Estimated by a model fitted to DFT

| Crystal | Space group | System | Functional | Remark | Result |
|---|---|---|---|---|---|
| HfO2 | Pca21 | Re on Hf's site next to Sc on Hf's site | surrogate hybrid DFT (HSE06) | shallow levels aren't counted | (2−/−) charge transition level above the VBM 4.78 eV |
| quartz (silica) | P3_221 | pair made of the carbon interstitial and a tellurium-on-oxygen substitution | ML-predicted hybrid DFT (HSE06) | shallow levels aren't counted | (0/+) charge transition level above the VBM 3.39 eV |
| c-boron arsenide | - | pair made of a tungsten-on-boron substitution and a fluorine-on-arsenic substitution | surrogate hybrid DFT (HSE06) | shallow levels aren't counted | (0/+) charge transition level above the VBM 1.22 eV |
| cubic indium oxide | - | pair made of a magnesium-on-indium substitution and a copper-on-indium substitution | estimated hybrid DFT (HSE06) | shallow levels aren't counted | (3−/2−) charge transition level above the VBM 2.34 eV |
| alpha-alumina | - | pair made of a tellurium-on-oxygen substitution and a chlorine-on-oxygen substitution | ML-hybrid DFT (HSE06) | shallow levels aren't counted | (2+/3+) charge transition level above the VBM 1.42 eV |
| diamond-cubic Ge | Fd-3m | interstitial Mn next to interstitial O | estimated hybrid DFT (HSE06) | shallow levels aren't counted | (+/2+) charge transition level above the VBM 0.12 eV |
| 3C-SiC | F-43m | Bi on C's site next to Pd on C's site | estimated hybrid DFT (HSE06) | shallow levels aren't counted | (0/+) charge transition level above the VBM 1.23 eV |
| wurtzite gallium nitride | P6_3mc | pair made of the carbon interstitial and an arsenic-on-nitrogen substitution | ML-predicted hybrid DFT (HSE06) | shallow levels aren't counted | (0/+) charge transition level above the VBM 1.99 eV |